Estimates, from a fitted model

For each compound: ML-estimated Debye temperature [K]; ML-estimated total thermal conductivity [W/mK]; ML-estimated volume per atom [Å³]
V9GdAs4H (P21/c), 399 5.5 14.23
Bi-Ir compound Bi14Ir3, 119 3.7 29.3
gold platinum selenide Au0.8Pt0.2Se2, 186 1.6 22.4
Zr-Ta-Tl compound ZrTaTl, 221 13 20.8
Li-Al compound Li17Al12, 511 60 16.60
La-Fe compound LaFe5, 311 13 15.59
Pb-Pt-Y compound PbPtY, 218 12 22.3
tantalum vanadium sulfide TaVS5, 247 2.3 21.3
Co2NaSb2, 223 13 19.88
holmium cobalt germanide Ho3CoGe2, 285 1.5 21.4
nickel carbide Ni2C, 448 27 9.23
B2Mn2SnTa, 449 11 11.96
ytterbium gold aluminum silicide YbAu3.64Al8Si1.36, 300 22 17.61
Bi-Ag compound BiAg (P63/mmc), 126 20 24.7
erbium indium oxide Er6InO2, 253 9 21.4
Mn-Co-Bi compound MnCoBi3 (Cmmm), 114 5.8 24.0
Ti-Al-Ru compound TiAlRu2, 472 35 13.95
Gd2TiAs4Pt4, 240 3.7 18.33
Ti-Er-Mo compound TiEr2Mo, 206 15 22.4
LaB2Pd3, 336 21 14.55
Hf-Zr-Zn compound Hf0.2Zr0.8Zn2, 321 20 16.83
Ca3Nb2O8, 473 2.6 13.20
Ni2PrAs2C, 326 9 15.30
magnesium copper molybdenum oxide MgCuMo2O8, 394 2.3 13.47